These calculated values have been blurred a little, so none is exact.

The approximate r²SCAN lowest energy found at a separation of 4.14 Å relative to the nearest-neighbor pair (charge state +2) for the Cl–Re complex (Cl_Se–Re_W) in 2H-WSe₂ is -0.26 eV.
In the approximate r2SCAN+rVV10 with HSE06 band edges description of a HfNCl/In2Se3-tet van der Waals heterostructure (remark: this method failed a lab check: barrier for holes), the valence band offset of the bottom layer with respect to the top layer is about 2.3 eV.
The entry for the W Σ17(410) boundary (B in interstitial void no. 1) records the approximate r²SCAN average segregation energy per defect as about -4.63 eV.
The barrier height ΦBp obtained with approximate r2SCAN with HSE06 band edges for the Cd₂SeTe(001)–YZn interface (remark: this method failed its lab check) is 1.89 eV.
Property: ΔE vs. main interface site (Ga site, GaAs atomic layer 4); system: the Si-for-Al or Si-for-Ga substitution at the heterointerface of AlAs on (001)-oriented GaAs (1.56×10¹⁴/cm²); approximate r²SCAN value: 0.03 eV.
Note that the approximate r²SCAN trap level Et − Ev (3+/2+) for the C–Mg complex (C_Al–Mg_Al) in α-Al₂O₃ (R3̄c, No. 167) is -1.12 eV.
The approximate r²SCAN functional places the migration energy (Em) for three-dimensional transport for H migration by the interstitial mechanism in Cu (Fm-3m, fcc) at about 0.54 eV.
According to approximate HSE, the partition energy in Al₀.₅Ga₀.₅As relative to GaAs for an interstitial hydrogen atom at the interface of Al₀.₅Ga₀.₅As grown on (001)-oriented GaAs (1.56×10¹⁴/cm²) equals -0.1 eV.
